V2RhGe2 (P4/mbm) by ML-r²SCAN -> bare plasma frequency ωpl 1.60 eV
Li4MnAlO6 (C2) by ML-r²SCAN+U -> predicted band gap 0.00 eV
triclinic Ge1 In2 Te4 (P-1) by ML-r²SCAN and r²SCAN+rVV10 -> electronic contribution to the dielectric constant 13.0
amorphous Si0.76Al0.14Sc0.1O0.999N0.587 by ML-r²SCAN (remark: a learned potential made the glass) -> energy of formation (E_form) -2.24 eV/atom